Surrogate-model predictions

surrogate r2SCAN+rVV10 gives the ZrSiS(001)/Cs(100) interface an interface separation energy of 0.78 J m-2.
surrogate r2SCAN+rVV10 predicts that the ScGe(010)/NiMnSb(111) interface has an interface separation energy of 2.51 J m-2.
surrogate r2SCAN+rVV10 predicts that the HfSe2(0001)/GdNbO4(110) interface has an interface separation energy of 0.38 J m-2.
surrogate r2SCAN+rVV10 predicts that P63/mmc Cd(0001) on Pm-3m SrHg(111) has an interface separation energy of 1.3 J m-2.
surrogate r2SCAN+rVV10 gives the CaAg(010)/rhombohedral Al2O3(0001) interface (remark: this method failed a lab check: work of separation) an interface separation energy of 2.26 J m-2.
surrogate r2SCAN+rVV10 predicts that the YbHg(111)/ScNiBi(110) interface (remark: this method failed a lab check: work of separation) has an interface separation energy of 1.94 J m-2.
surrogate r2SCAN+rVV10 predicts that Pm-3n Mo3Ge(100) on Im-3m Li(100) has an interface separation energy of 2.22 J m-2.
surrogate r2SCAN+rVV10 gives the LaCu2(0001)/Ti2O(0001) interface an interface separation energy of 3.61 J m-2.